Estimated by a model fitted to DFT

ML-estimated r²SCAN+rVV10 run on tetragonal Ba2CaWO6(001)/cubic ZnSe(110) interface finished: work of separation W_sep = 0.72 J/m2
ML-estimated r²SCAN+rVV10 run on Pmmn Cu3Sn(100) on Pnma ZrGe(010) finished: work of separation W_sep = 2.25 J/m2
ML-estimated r²SCAN+rVV10 run on Cmcm VB(010) on P42/mnm SnO2(101) (remark: this method failed a lab check: work of separation) finished: work of separation W_sep = 3.75 J/m2
ML-estimated r²SCAN+rVV10 run on tetragonal Ta2Si(211)/orthorhombic CrB(111) interface finished: work of separation W_sep = 4.78 J/m2
ML-estimated r²SCAN+rVV10 run on tetragonal BaNb4O6(001)/tetragonal Ca4Sb2O(001) interface (remark: this method failed a lab check: work of separation) finished: work of separation W_sep = 0.93 J/m2
ML-estimated r²SCAN+rVV10 run on Cmcm VB(010) on I4/mmm VNi3(112) finished: work of separation W_sep = 5.95 J/m2
ML-estimated r²SCAN+rVV10 run on orthorhombic Nb5B6(010)/hexagonal Y5Si3(10-10) interface finished: work of separation W_sep = 3.4 J/m2
ML-estimated r²SCAN+rVV10 run on monoclinic LiTa3O8(110)/orthorhombic ThS2(011) interface finished: work of separation W_sep = 0.92 J/m2
ML-estimated r²SCAN+rVV10 run on monoclinic AlGa3N4(010) [wurtzite (11-20)]/monoclinic LaNbO4(010) interface finished: work of separation W_sep = 1.85 J/m2
ML-estimated r²SCAN+rVV10 run on P42/mnm TiO2(100) on C2/m Ga4GeO8(001) finished: work of separation W_sep = 1.54 J/m2
ML-estimated r²SCAN+rVV10 run on cubic HfRu(110)/trigonal MgAl2C2(0001) interface (remark: this method failed a lab check: work of separation) finished: work of separation W_sep = 2.48 J/m2
ML-estimated r²SCAN+rVV10 run on Pnma Ir3Si4(100) on I41/a SrWO4(001) (remark: this method failed a lab check: work of separation) finished: work of separation W_sep = 1.1 J/m2
ML-estimated r²SCAN+rVV10 run on cubic Th(110)/tetragonal SnO(001) interface (remark: this method failed a lab check: work of separation) finished: work of separation W_sep = 1 J/m2
ML-estimated r²SCAN+rVV10 run on Fm-3m Al(100) on I4/mcm Ta5Si3(110) finished: work of separation W_sep = 3.68 J/m2
ML-estimated r²SCAN+rVV10 run on cubic Nb(111)/W(111) [Im-3m] interface finished: work of separation W_sep = 7.49 J/m2
ML-estimated r²SCAN+rVV10 run on orthorhombic HfSi(001)/orthorhombic ZrPtGe(001) interface finished: work of separation W_sep = 3.35 J/m2